Estimates, from a fitted model

For each compound: ML-estimated Debye temperature θ_D [K]; ML-estimated average atomic volume [Å³ per atom]; ML-estimated heat conductivity [W/(m K)]; ML-estimated linear thermal expansion coefficient [10⁻⁶/K]; ML-estimated compression modulus [gigapascals]
MnGeSe2O8 (space group P4_32_12): 360 13.22 2.30 13.2 56
barium platinum antimonide Ba3Pt3Sb4: 193 28.7 6.7 13.9 67
Ti3Al0.41Ga0.59 intermetallic: 457 16.66 7.1 10.6 111
ZrSiS2O10: 494 12.44 3.55 7.1 61
Sm0.75Lu0.25CuSb: 277 21.9 6.6 13.7 76
V1.1Se0.41Te1.59: 177 23.3 2.75 15.1 38.8
Ti3Al0.52Ga0.48 intermetallic: 464 16.68 7.3 10.5 111
La3Sb4Pt3: 221 24.5 1.69 13.2 101
Zr5As4: 350 19.16 6.6 10.3 128
titanium iridium rhodium silicide TiIr0.8Rh0.2Si: 373 14.39 4.48 9.2 209
La2CoSnO6: 412 12.93 2.76 10.5 160
Bi15Rh17: 211 20.1 20.0 11.6 126
Al0.99Cd0.01 intermetallic: 428 16.79 214 22.1 75
LuInNi4: 302 14.17 16.1 12.7 147
hafnium titanium molybdenum carbide HfTiMoC3: 658 11.02 16.1 7.3 265
magnesium germanium phosphide: 400 21.9 21.5 4.3 71
MnZn3Rh: 317 14.52 18.2 14.4 110
niobium silicide NbSi: 528 15.33 28.8 9.0 196
samarium zinc copper phosphide Sm2Zn3Cu9P7: 324 15.23 7.5 14.3 103
Zr2Ni0.2Fe0.8 intermetallic: 249 18.94 7.7 10.9 105
thulium tantalum boride TmTa4B8 (space group I4/mmm): 600 10.12 39.9 6.2 279
niobium nickel telluride NbNiTe4: 187 24.6 10.1 13.6 43.1
diphosphorus trisulfide: 226 23.1 2.91 25.5 13.7
Mo0.4ReSiTa0.6 (space group Ima2): 335 14.48 8.0 7.0 271